This document contains no calculations or measurements, only machine-learned estimates of what each named method would give. Some random noise has been added.

The short answer is that the ML-r2SCAN meta-GGA segregation energy (best interface site versus semiconductor bulk, negative values favour pile-up) for the Sc_i defect at the Zr5Ge3/Si(111) interface (remark: an idealized interface) is -2.42 eV.
When substitutional Bi on the Ge site at the Tl/Ge(001) interface (remark: an idealized interface) is treated with ML-r2SCAN meta-GGA, the segregation energy (final minus initial energy as the dopant leaves the semiconductor interior for the best interface site) is about -1.65 eV.
The interface segregation energy (referenced to the dopant inside the semiconductor, negative if the best interface site attracts it) that ML-r2SCAN meta-GGA assigns to an interface between Sc2Pt and Si(110) containing Be on a host lattice site (remark: an idealized interface) is -2.1 eV.
Within the ML-r2SCAN meta-GGA approximation, the dopant segregation energy for a substitutional Se atom at the buried interface of Tl-covered SiGe(110) (remark: an idealized interface) takes the value -2.4 eV.
The ML-r2SCAN meta-GGA data give the solute segregation energy (energy with the dopant at its preferred interface site less that with it in the semiconductor) for one Mo atom in an interstitial position at the interface between Sb and SiGe(001) (remark: an idealized interface) as -1.4 eV.
